Predictions of a model fitted to DFT for possibly hypothetical materials.

crystal & symmetry & theory & imaginary dielectric function ε2 (interband only) at 1.25 eV \\
\hline
SrZrAuP & #129 & ML-DFT (r2SCAN) & 11.2 \\
Pd4Ag3Ru2 & #12 & ML-DFT (r2SCAN) & 49.2 \\
MoNi & #51 & ML-DFT (r2SCAN) & 41.3 \\
BiNiSi6 & #166 & ML-DFT (r2SCAN) & 20.4 \\
Sc2Al4Co9Sn3Ge2 & #174 & ML-DFT (r2SCAN) & 27.4 \\
LaPd8Sn4 & #139 & ML-DFT (r2SCAN) & 24.6 \\
Al2Ge3Bi4Pd3Ru9 & #8 & ML-DFT (r2SCAN) & 30.7 \\
Mg2Cu5Au5 & Pmmm & ML-DFT (r2SCAN) & 15.6 \\
Zn7InCu4AsRu2 & #160 & ML-DFT (r2SCAN) & 32.9 \\
K6PtP2 & #166 & ML-r²SCAN+rVV10 & 2.82 \\
Au3Zn & Cmce & ML-DFT (r2SCAN) & 38.4 \\
Sc4Ir5Os3Rh & #62 & ML-DFT (r2SCAN) & 45.2 \\
Mo2Pd4Au3 & #12 & ML-DFT (r2SCAN) & 42.2 \\
Th3InO & #107 & ML-DFT (r2SCAN) & 38.4 \\
V4AuSiC2 & #8 & ML-DFT (r2SCAN) & 36.6 \\
ordered Tc4Ge0.5Si0.5 & #38 & ML-DFT (r2SCAN) & 46.0 \\
InY2NbTe4 & #10 & ML-DFT (r2SCAN) & 10.3 \\
NbGe4Ba7 & #164 & ML-r²SCAN+rVV10 & 11.4 \\
LiYBi2 & #63 & ML-DFT (r2SCAN) & 13.3 \\
Ba2Hf7Sn12 & #100 & ML-DFT (r2SCAN) & 29.6 \\
Ta2Mn & #139 & ML-DFT (r2SCAN) & 24.7 \\
MgHfZrPt2 & #119 & ML-DFT (r2SCAN) & 22.6 \\
Ti2HfP2 & #127 & ML-DFT (r2SCAN) & 33.8 \\
SnPtFe & #63 & ML-DFT (r2SCAN) & 27.9 \\